Ca₂BeO₃ (calcium beryllium oxide) (space group No. 36) by ML-r2SCAN+SOC => SOC-induced conduction-band spin splitting 0.0 meV
SrHg5 (space group P6/mmm) by ML-DFT (r2SCAN) => highest plasma frequency ωp in any direction 5.87 eV
Sr₂₆Zn₁₂HfO₄₀ (strontium zinc hafnium oxide) (space group No. 8) by ML-DFT (r2SCAN) => zero-point energy 48.1 meV/atom
Y-Mg-Ru-Al compound Y₂Mg₄RuAl (space group No. 38) by ML-DFT (r2SCAN) => spectral width of the hyperbolic regime 0.000 eV